Estimates for ideal, clean interfaces

Q: What does estimated r2SCAN+rVV10 give for Fm-3m Al(110) on P63/mmc Tl(10-11)?
A: The separation work is 1.08 J/m2.

Task: estimate the estimated r2SCAN+rVV10 result for spinel magnesium scandium sulfide (100) on top of tetragonal hafnium oxide (001).
Answer: separation work 1.06 J/m2

Task: estimate the estimated r2SCAN+rVV10 result for hexagonal BaAgP (10$\bar{1}$0) on top of chalcopyrite-type CuPN$_{2}$ (101).
Answer: separation work 2.12 J/m2

Task: estimate the estimated r2SCAN+rVV10 result for Cmcm TiSi2(021) on P-4m2 Ga2AsP(112) [zincblende (110)] (remark: this method failed a lab check: work of separation).
Answer: separation work 1.42 J/m2

Task: estimate the estimated r2SCAN+rVV10 result for hcp thallium (0001) on top of orthorhombic TcP$_{3}$ (100) (remark: this method failed a lab check: work of separation).
Answer: separation work 1.17 J/m2

Q: What does estimated r2SCAN+rVV10 give for orthorhombic Ru$_{5}$Si$_{3}$ (110) on top of cubic silver chloride (110) (remark: this method failed a lab check: work of separation)?
A: The separation work is 1.88 J/m2.

Task: estimate the estimated r2SCAN+rVV10 result for CuAu (101) on top of Ca-terminated orthorhombic perovskite-type calcium zirconate (010) (remark: this method failed a lab check: a work of adhesion's change between two substrates).
Answer: ideal work of separation (W$_{sep}$) 1.02 J/m2

Task: estimate the estimated r2SCAN+rVV10 result for cubic Pd$_{3}$Sn (100) on top of rhombohedral LaCuO$_{3}$ (01$\bar{1}$2).
Answer: separation work 2.77 J/m2

Task: estimate the estimated r2SCAN+rVV10 result for Pnma Co2Si(001) on Immm Sr2PdO3(001) (remark: this method failed a lab check: work of separation).
Answer: separation work 1.57 J/m2

Task: estimate the estimated r2SCAN+rVV10 result for hexagonal Nb$_{3}$S$_{4}$ (10$\bar{1}$0) on top of cubic cesium lead fluoride (110) (remark: this method failed a lab check: work of separation).
Answer: separation work 0.83 J/m2

Task: estimate the estimated r2SCAN+rVV10 result for CsCl-type YbIn (111) on top of hexagonal technetium (0001).
Answer: separation work 2.86 J/m2

Q: What does estimated r2SCAN+rVV10 give for cubic Ta$_{3}$Al$_{2}$C (100) on top of hexagonal Nb$_{3}$S$_{4}$ (10$\bar{1}$0)?
A: The separation work is 2.46 J/m2.

Task: estimate the estimated r2SCAN+rVV10 result for P21/c Bi2O3(10-1) on Fm-3m NaCl(100).
Answer: separation work 0.27 J/m2

Task: estimate the estimated r2SCAN+rVV10 result for hexagonal carbon (0001) on top of orthorhombic RbO (011) (remark: this method failed a lab check: work of separation).
Answer: separation work 0.27 J/m2

Task: estimate the estimated r2SCAN+rVV10 result for hexagonal palladium silicide (0001) on top of cubic argon (111) (remark: this method failed a lab check: work of separation).
Answer: separation work 0.24 J/m2

Q: What does estimated r2SCAN+rVV10 give for R-3m SrSn2As2(0001) on Fm-3m CoSi2(111)?
A: The separation work is 0.98 J/m2.

Task: estimate the estimated r2SCAN+rVV10 result for nickel monoaluminide (110) on top of B-type pentoxide-type niobium pentoxide (110) (remark: this method failed a lab check: a work of adhesion's change between two substrates).
Answer: ideal work of separation (W$_{sep}$) 0.95 J/m2

Task: estimate the estimated r2SCAN+rVV10 result for Pm-3m ScPt3(100) on I4/mmm NbGa3(112).
Answer: separation work 3.86 J/m2

Task: estimate the estimated r2SCAN+rVV10 result for tetragonal NbPd$_{3}$ (001) on top of orthorhombic BaB$_{2}$Se$_{6}$ (001) (remark: this method failed a lab check: work of separation).
Answer: separation work 2.31 J/m2

Task: estimate the estimated r2SCAN+rVV10 result for Fm-3m Ag(110) on R32 Ni3Se2(10-11).
Answer: separation work 1.38 J/m2

Task: estimate the estimated r2SCAN+rVV10 result for rhombohedral HgIn (10$\bar{1}$4) on top of tetragonal BaZrN$_{2}$ (001) (remark: this method failed a lab check: work of separation).
Answer: separation work 0.88 J/m2

Task: estimate the estimated r2SCAN+rVV10 result for cubic TmMg (100) on top of tetragonal dimolybdenum boride (001).
Answer: separation work 3.87 J/m2

Q: What does estimated r2SCAN+rVV10 give for tetragonal hafnium dihydride (101) on top of tetragonal zinc gallium telluride (001) (remark: this method failed a lab check: work of separation)?
A: The separation work is 1.23 J/m2.

Q: What does estimated r2SCAN+rVV10 give for hexagonal tantalum disilicide (10$\bar{1}$1) on top of rhombohedral KDyS$_{2}$ (0001) (remark: this method failed a lab check: work of separation)?
A: The separation work is 0.38 J/m2.

Q: What does estimated r2SCAN+rVV10 give for tetragonal Nb$_{5}$Te$_{4}$ (110) on top of tetragonal Hf$_{2}$Ge (211)?
A: The separation work is 1.67 J/m2.

Task: estimate the estimated r2SCAN+rVV10 result for iridium (001) on top of Ta-terminated aluminium diboride-type tantalum diboride (0001) (remark: this method has passed no lab check, and failed one on pairs that react).
Answer: ideal work of separation (W$_{sep}$) 7.18 J/m2

Task: estimate the estimated r2SCAN+rVV10 result for tetragonal copper dialuminide (101) on top of hexagonal Sc$_{5}$Ge$_{3}$ (10$\bar{1}$1).
Answer: separation work 2.55 J/m2

Q: What does estimated r2SCAN+rVV10 give for trigonal Co$_{2}$AlSi$_{2}$ (0001) on top of hexagonal ruthenium (10$\bar{1}$0)?
A: The separation work is 4.52 J/m2.

Task: estimate the estimated r2SCAN+rVV10 result for rhombohedral Bi$_{2}$Te$_{2}$S (0001) on top of hexagonal Al$_{5}$C$_{3}$N (0001).
Answer: separation work 0.37 J/m2

Task: estimate the estimated r2SCAN+rVV10 result for cubic TmAu (111) on top of zinc-blende zinc telluride (111)B (remark: this method failed a lab check: work of separation).
Answer: separation work 1.71 J/m2

Q: What does estimated r2SCAN+rVV10 give for cubic gallium nitride (111)A on top of 6H silicon carbide (0001)A?
A: The separation work is 3.9 J/m2.

Q: What does estimated r2SCAN+rVV10 give for cubic TiRu (110) on top of cubic lithium bromide (110) (remark: this method failed a lab check: work of separation)?
A: The separation work is 0.87 J/m2.